Calculated results with some random noise added

approximate HSE06 run on gallium(III) nitride (GaN), Vac_Ga–Mg_Ga pair (remark: Mg_Ga–v_Ga(+2) can rearrange into a lower defect; the host may rearrange around Mg_Ga–v_Ga(+2); the host may rearrange around Mg_Ga–v_Ga(+1); Mg_Ga–v_Ga can rearrange into a lower defect) finished: transition level above valence band (+2/+1) = 0.58 eV
approximate HSE06 run on MgO (space group Fm-3m), Li on Mg's site next to interstitial H finished: transition level below conduction band (0/-2) = 1.24 eV
approximate HSE06 run on α-Al2O3 (space group R-3c), Ge on Al's site next to Zr on Al's site finished: binding energy (positive if they attract) (Ge_Al(-1) + Zr_Al(0) → Ge_Al–Zr_Al(-1)) = 0.67 eV
approximate HSE06 run on 2H-MoS2 (space group P63/mmc), Re on Mo's site next to a vacancy of Mo (remark: the donor level of Re_Mo is probably too deep) finished: binding energy (positive if they attract) (Re_Mo(+1) + v_Mo(-1) → Re_Mo–v_Mo(0)) = 0.54 eV
approximate HSE06 run on bixbyite indium(III) oxide, Al_In–Al_In pair finished: binding energy (positive if they attract) (Al_In(0) + Al_In(0) → Al_In–Al_In(0)) = -0.34 eV
approximate HSE06 run on wurtzite AlN (space group P63mc), Sc on Al's site next to interstitial N finished: binding energy (positive if they attract) (Sc_Al(0) + N_i(-1) → Sc_Al–N_i(-1)) = 0.6 eV
approximate HSE06 run on monoclinic hafnia (space group No. 14), La_Hf defect (remark: the host may rearrange around La_Hf(+1); the host may rearrange around La_Hf(+2)) finished: transition level below conduction band (+2/+1) = 5.51 eV
approximate HSE06 run on AlAs (space group F-43m), Si migration by the interstitial mechanism, zinc-blende, charge +2 (remark: At the highest saddle the closed shell isn't the lowest electronic state) finished: migration barrier (in all three dimensions) = 1.1 eV
approximate HSE06 run on monoclinic zirconium dioxide (space group No. 14), Hᵢ–C_O pair finished: transition level above valence band (+1/-1) = 3.12 eV
approximate HSE06 run on HZO (HfZrO₄) (space group No. 7), W_Hf–Sr_Hf pair, long-range-ordered alloy finished: transition level below conduction band (-2/-3) = 0.81 eV
approximate HSE06 run on alpha-quartz silicon dioxide, Hᵢ–C_O pair finished: transition level below conduction band (+1/0) = 6.52 eV
approximate HSE06 run on c-boron nitride, S_N–C_B pair (remark: C_B–S_N(0) can rearrange into a lower defect; C_B–S_N can rearrange into a lower defect) finished: binding energy (positive if they attract) (between neutral defects) = 2.35 eV